These calculated values have been blurred a little, so none is exact

crystal; symmetry; system; method; remark; result
zinc-blende InP; -; Be on In moving with a neighbouring V_In carrying total charge -4; approximate r2SCAN; The guest and the vacancy have formal charges of one sign, so they may repel, and be kept together only by the definition; diffusion barrier (in all three dimensions) 1.72 eV
tetragonal SrTiO3; -; +4 state of interstitially diffusing Si; approximate HSE06; -; energy barrier for diffusion (excluding formation) (in all three dimensions) 1.58 eV
SiC; F-43m; Ge_Si–V_Si pair in charge state 0, 3C, unpaired electrons: 2; approximate r2SCAN; -; energy barrier for diffusion (excluding formation) (in all three dimensions) 4.77 eV
AlAs; F-43m; F migration by the interstitial mechanism, zinc-blende, charge -1; approximate HSE06; -; energy barrier for diffusion (excluding formation) (in all three dimensions) 1.09 eV
ZnSe; F-43m; migration of interstitial helium, zinc-blende, charge 0; approximate r2SCAN; -; migration barrier (in all three dimensions) 0.46 eV
zinc-blende CdTe; -; mobile interstitial As in the +1 charge state; approximate HSE06; -; migration energy (in all three dimensions) 1.02 eV
garnet Y3Al5O12; -; interstitial Ti atom carrying total charge +2, unpaired electrons: 2; approximate r2SCAN; -; energy barrier for diffusion (excluding formation) (in all three dimensions) 1.77 eV
rutile GeO2; -; interstitially diffusing Na with charge +1; approximate HSE06; -; activation energy for migration (along [0 0 1]) 0.58 eV
HfSiO4; -; interstitially diffusing C carrying total charge +4, zircon-type; approximate HSE06; -; migration barrier (along [0 0 1]) 2.15 eV
Cu2O; Pn-3m; +1 state of mobile interstitial Mn, cuprite, unpaired electrons: 4; approximate r2SCAN; In r2SCAN a form with the displaced host atom further from the guest, or the host further rearranged, lies up to 0.3 eV below the lowest compact form; migration energy (in all three dimensions) 0.49 eV
InGaZnO4; P2/m; +5 state of the P interstitial, ordered crystalline; approximate r2SCAN; In r2SCAN a form with the displaced host atom further from the guest, or the host further rearranged, lies up to 0.3 eV below the lowest compact form; energy barrier for diffusion (excluding formation) (along [0 1 0]) 2.44 eV
hcp Ti; -; interstitial O atoms; approximate r2SCAN; -; activation energy for migration (in all three dimensions) 1.74 eV